Estimates, from a fitted model

Columns: ML-estimated band gap [electronvolts]; ML-estimated Debye temperature [K]
BaKGeS3 3.3 216
Ag3TeCl 0.9 139
Cu7InSi3PSe12 1.5 238
Pt0.15Cd1.85P3Cl 1.9 248
P0.9Si0.1PbSe3 1.8 157
SmZn3As3 0.42 289
LiRb2CuSe4 1.3 177
CsHgI2.47Br0.53 2.5 101
strontium thulium holmium oxide SrTm1.9Ho0.1O4 5.5 399
TbVWO7 2.9 342
Cu0.75Ag0.2In0.5Fe0.5Te2 0.8 190
Sr3Sn0.98Si0.02O6 4.0 426
Pr2S2Te 2.2 231
MgAg2Ge2S6 2.6 246
CsInSe3 2.0 137
Cs2AgBiBr1.88I4.12 2.0 122
TaPO (space group P2_1/c) 1.1 441
Ag2Si2O5 3.6 328
GaN0.87As0.13 2.3 565
GaY4AsS9 2.2 320
calcium beryllium phosphide Ca1.33Be1.67P2 1.8 526
Eu2MnGe2Se0.05S5.95O 2.4 253
Eu2S3 1.7 264
Ce3AsS5Br2 2.3 239
indium gallium antimonide In0.24Ga0.76Sb 0.51 249
Fe0.5Mn0.5Cl2 3.9 222
cadmium titanium oxide Cd2TiO4 (space group Pnma) 3.3 366
SnP2 0.9 308
Al0.86B0.14N 5.8 934
cadmium sulfide Cd4S7 2.3 253
FeNaS2O6 3.3 391
cobalt ruthenium arsenide Co0.2Ru0.8As2 (space group P2_1/c) 0.56 433